ML estimates

According to ML-DFT (r2SCAN), amorphous Co63Si23Ta14 (remark: a learned potential made the glass; the modulus is about 15% above a fully relaxed glass's) has a tensile modulus of 187 GPa.

According to ML-r2SCAN+rVV10, non-crystalline HfLaSiOx (Hf:La:Si = 85:9:6) (remark: a learned potential made the glass) has a tensile modulus of 136 GPa.